# Approximate values from a learned model for possibly hypothetical materials (not calculations)

V_Ba[0] in tetragonal Ba1 S5 Si2 (#121) (Ba-rich) was studied in ML-r²SCAN, where its formation enthalpy equals 8.17 eV.

V_N[0] in rhombohedral Ca2 N1 V2 (#166) (N-rich) was studied in ML-r2SCAN+rVV10, where its formation enthalpy equals 4.47 eV.

V_Se[0] in hexagonal Mo3 Se8 W1 (#187) (Se-rich) was studied in ML-r2SCAN+rVV10, where its formation enthalpy equals 3.05 eV.

Within ML-r²SCAN, V_Zr[0] in rhombohedral Au1 Se1 Zr2 (#166) (Zr-rich) is found to have a formation enthalpy of 1.33 eV.

A neutral N vacancy in Na2Mn9Al6Ga3N5 (Cmcm) (N-rich) was studied in ML-r²SCAN, where its formation enthalpy equals 2.47 eV.

Within ML-r2SCAN+rVV10, V_N[0] in trigonal N2 Ta1 Y2 (#164) (N-rich) is found to have a formation enthalpy of 4.21 eV.

V_O[0] in monoclinic La1 O5 Se1 Te1 (#14) (O-rich) was studied in ML-r²SCAN, where its formation enthalpy equals 2.22 eV.

Within ML-r²SCAN, V_P[0] in tetragonal Cu1 Ge1 P2 (#122) (P-rich) is found to have a formation enthalpy of 1.22 eV.

Within ML-r2SCAN+rVV10, V_Bi[0] in cubic Ba1 Bi1 Pt1 (#198) (Bi-rich) is found to have a formation enthalpy of 2.41 eV.

V_Se[0] in monoclinic Ba2 Cu2 Ge3 Pd1 Se9 (#4) (Se-rich) was studied in ML-r²SCAN, where its formation enthalpy equals 1.52 eV.

Within ML-r²SCAN, a neutral Mo vacancy in ZrMoGe (Pnma) (Mo-rich) is found to have a formation enthalpy of 1.81 eV.

V_S[0] in monoclinic Ni1 S5 Zn4 (#5) (S-rich) was studied in ML-r²SCAN, where its formation enthalpy equals 3.18 eV.

Within ML-r2SCAN+rVV10, V_Se[0] in orthorhombic Ge1 Pt1 Se1 (#29) (Se-rich) is found to have a formation enthalpy of 3.35 eV.

A neutral O vacancy in K6NpSb12O33 (R-3) (O-rich) was studied in ML-r2SCAN+rVV10, where its formation enthalpy equals 2.97 eV.

V_I[0] in trigonal Ba1 Co1 I1 O6 (#149) (I-rich) was studied in ML-r²SCAN, where its formation enthalpy equals 7.28 eV.

Within ML-r²SCAN, a neutral Ag vacancy in LuAgS2 (P3m1) (Ag-rich) is found to have a formation enthalpy of 0.86 eV.

V_Ge[0] in orthorhombic Fe1 Ge1 V2 (#40) (Ge-rich) was studied in ML-r²SCAN, where its formation enthalpy equals 3.17 eV.

V_As[0] in rhombohedral As2 O1 Te2 (#166) (As-rich) was studied in ML-r2SCAN+rVV10, where its formation enthalpy equals 1.03 eV.

V_Zn[0] in tetragonal Al2 La1 Zn9 (#141) (Zn-rich) was studied in ML-r²SCAN, where its formation enthalpy equals 0.29 eV.

Within ML-r2SCAN+rVV10, a neutral W vacancy in Nb2WTe4Se2 (R3m) (W-rich) is found to have a formation enthalpy of 3.14 eV.

Within ML-HSE06, V_O[0] in tetragonal Ag1 Na1 O1 (#139) (O-rich) is found to have a formation enthalpy of 2.80 eV.

Within ML-r²SCAN, V_N[0] in hexagonal Al2 La1 N4 Y4 (#194) (N-rich) is found to have a formation enthalpy of 4.00 eV.

V_Ag[0] in monoclinic Ag2 Cd1 S3 Se1 Sn1 (#8) (Ag-rich) was studied in ML-r²SCAN, where its formation enthalpy equals 0.69 eV.

Within ML-r²SCAN, V_O[0] in tetragonal Ag1 O2 Tb2 (#139) (O-rich) is found to have a formation enthalpy of 6.49 eV.